Estimates, from a fitted model

Columns: ML-estimated coefficient of thermal conductivity [W/(m K)]; ML-estimated modulus of compression [GPa]; ML-estimated Hill shear modulus [GPa]
Br$_3$N is 1.33 8.0 5.0
NaY$_{0.1}$La$_{0.9}$Te$_2$ is 1.29 28.9 16
LaGa$_3$Se$_6$ is 0.69 46.1 22
Zr$_3$Ge$_3$Sb$_4$ is 15.0 96 67
PAuSe$_4$ is 2.06 14.9 8
Rb$_3$SbCl$_8$ is 0.70 11.6 5.5
Eu(SbO2)3 is 2.08 50 25
K$_{0.8}$Tl$_{0.2}$I is 0.70 11.9 6.2
Ti3Sb4Pd3 is 3.45 117 49
Cs$_2$PtS$_2$ is 1.31 36.1 15
Rb$_2$AgBi$_3$Cl$_8$ is 0.368 24.5 9
Cs2ZnGeSe4 is 0.72 17.6 9
B$_2$S$_6$O$_{21}$ is 2.61 20.2 16
Ba2SnPtSe6 is 0.66 39.0 18
RbNaO is 1.65 35.5 16
Nb$_2$PdS$_6$ is 13.0 51 25